Surrogate-model predictions

crystal	space group	system	theory	remark	result
ZB GaAs	-	nearest-neighbour pair of an extra Li atom between lattice sites and O on the As sublattice	ML-HSE06	-	binding energy of the complex formed via O_As(-1) + Li_i(+1) → O_As–Li_i(0) 0.89 eV
HfO2	Pca21	one W atom in place of a host Hf atom with W at a site normally held by Hf as its nearest neighbour	ML-HSE06	-	binding energy (Fermi level at the host's own trapped hole's level) -0.26 eV
TiO2	P42/mnm	Sb migration by the interstitial mechanism, rutile, charge +3	estimated r2SCAN	-	rate-limiting migration barrier 1.5 eV
hafnon, HfSiO4	-	Y in place of one Si atom next to interstitial Ni	ML-HSE06	shallow levels aren't counted	ε(+1/0) referenced to the valence band edge 3.04 eV
ceria (cerium dioxide)	-	Ga-for-Ce substitution paired with a vanadium interstitial defect	ML-HSE06	shallow levels aren't counted	trap depth Ec − Et (+1/0) 0.89 eV
zinc-blende ZnSe	F-43m	F-on-Se substitution and an interstitial Li atom side by side	ML-estimated HSE06	-	binding energy (positive if they attract) (F_Se(+1) + Li_i(+1) → F_Se–Li_i(+2)) -0.18 eV
silicon	-	Au_Si-Cu_i complex	ML-estimated HSE06	-	binding energy (positive if they attract) (Au_Si(-1) + Cu_i(+1) → Au_Si–Cu_i(0)) 0.87 eV
C	Fd-3m	Be atom occupying a C site next to a F interstitial	ML-HSE06	shallow levels aren't counted	-1/-2 level below the conduction band minimum 1.96 eV
bulk 2H-MoS2	-	Be on the Mo sublattice next to substitutional Ge on the Mo site	surrogate HSE06	-	binding energy in the neutral charge state 0.51 eV
GaN	-	P in interstitial configuration [+1], wurtzite	surrogate HSE06	-	migration energy 1.43 eV
4H-SiC	-	Si_C-Co_i pair	estimated HSE06	-	stabilization energy of the pair in Si_C(0) + Co_i(+2) → Si_C–Co_i(+2) 0.84 eV
θ-Al2O3	-	nearest-neighbor pair of a Li_i interstitial and Br in place of one O atom	ML-predicted HSE06	-	binding energy associated with Br_O(-1) + Li_i(+1) → Br_O–Li_i(0) 1.43 eV
rhombohedral LaAlO3	-	Mn at a La site paired with an extra, interstitial N atom	estimated HSE06	-	energy lowering upon pairing, Mn_La(+1) + N_i(+2) → Mn_La–N_i(+3) 1.33 eV
zircon, ZrSiO4	-	one Cd atom in place of a host Zr atom paired with the Cu interstitial at nearest-neighbour distance	ML-HSE06	-	complex binding energy for total charge +1 2.12 eV
beta-Si3N4	P63/m	Mg_Si-Zr_Si complex	ML-estimated HSE06	-	binding energy for E_F pinned at the conduction band's bottom -1.87 eV
wurtzite AlN	-	Ti atom occupying an Al site paired with interstitial O	ML-estimated HSE06	shallow levels aren't counted	(-1/-2) level measured from the valence band maximum 4.85 eV